Note: every value here is a machine-learned estimate of the named method's result; none was calculated or measured. Some random noise has been added.

Entry for the nearest-neighbour pair of the In vacancy and Re occupying one Ga site in In0.5Ga0.5As, with In and Ga in alternate (001) planes (the real alloy is mostly random): surrogate HSE06 pair dissociation energy (energy needed to split the neutral pair into isolated neutral defects) = 0.42 eV.
The surrogate HSE06 cluster binding energy (isolated neutral vacancy and dopants minus the neutral cluster) for the SSb3V complex in Ge (Fd-3m) is 6.9 eV.
For the Pt(111)/rock salt-type VN(001) boundary decorated with H at 7.6 atoms per nm² (remark: this method has passed no lab check, and failed one on pairs that react), the surrogate r2SCAN+rVV10 work of separation after relaxation is 1.4 J/m².
With the surrogate HSE06 functional, the binding energy (cost of moving the two defects far apart, all species neutral) for a vacancy on the S sublattice and Au substituting for Mo side by side in bulk 2H-MoS2 works out to 2.1 eV.
Question: For the interface between Bi(0001) and MgO(001) (rock salt structure) containing 2.33 ML of S (remark: this method failed a lab check: a work of adhesion's change between two substrates), what is the relaxed interfacial work of separation in surrogate r2SCAN+rVV10? Answer: 0.5 J/m².
In the surrogate r2SCAN description of the Pd(001)-on-VB(101) (CrB structure) interface carrying 13.3 atoms of B per square nanometre (remark: not checked against measurements), the work of adhesion (energy per area to part the interface into relaxed surfaces, leaving the impurity where the energy is lower) is 3.27 J/m2.
For the 1NN complex of Nb occupying one Si site with Ba on the Ge sublattice in SiGe, ordered as zinc blende (the real alloy is random), the surrogate HSE06 complex binding energy (sum of the two neutral formation energies minus that of the neutral pair) is about 3.4 eV.
In the surrogate HSE06 description of the Na interstitial trapped by the vacancy-centred Sb3V cluster in Ge (Fd-3m), the interstitial detachment energy (cost of moving the added interstitial far from the cluster, all species neutral) is about 1.0 eV.
Estimated work of separation (relaxed, with the impurity staying on whichever surface gives the lower energy) for Zr-ended ZrB2(0001) (aluminium diboride structure) coated with CuAu(101), with 10.3 Cl atoms per square nanometre at the boundary (remark: not checked against measurements) (surrogate r2SCAN): 0.06 J/m².
For the Cl_O substitutional defect and interstitial Zr side by side in fluorite CeO2, surrogate HSE06 gives the binding energy (separated minus paired, all defects neutral) as about -0.1 eV.
In the surrogate r2SCAN description of a single B interstitial at an interface site in the Y3Si5/Ge(001) stack (remark: an idealized interface), the bulk-to-interface transfer energy (dopant energy at the best interface site minus that in the semiconductor) is -3.6 eV.
Result for an interface holding O at 0.57 monolayer coverage between Pb(111) and rutile-type MgF2(110) (remark: this method failed a lab check: a work of adhesion's change between two substrates), surrogate r2SCAN+rVV10 level, relaxed work of separation (impurity left on the energetically preferred surface): about 0.8 J/m².
Next is a complex of the Hf monovacancy and one Se atom in place of a host O atom at nearest-neighbour separation in HfSiO4, where surrogate HSE06 puts the pair stabilization energy (energy saved by combining two neutral defects into a neutral complex) at 7.1 eV.
The table lists the surrogate HSE06 pair binding energy (energy of the isolated neutral defects minus that of the neutral pair) for a pair of adjacent defects in CdTe (F-43m) comprising one B atom in an interstitial position and the Al interstitial as about 1.9 eV.
Applied to W at an interstitial site at an interface site in the Ti3Cu4/Si(001) stack (remark: an idealized interface), surrogate r2SCAN gives the best-site segregation energy as -2.5 eV.
[surrogate r2SCAN] The interfacial dopant segregation energy for an interface between LaSn3 and Si(001) containing N at an interstitial site (remark: an idealized interface) is about -2.75 eV.
Based on surrogate r2SCAN, the relaxed work of separation for Al(001) on TiSi2(111) (C54 structure) with O at an areal density of 13.4 nm^-2 between them (remark: not checked against measurements) is estimated at 0.0 J/m2.
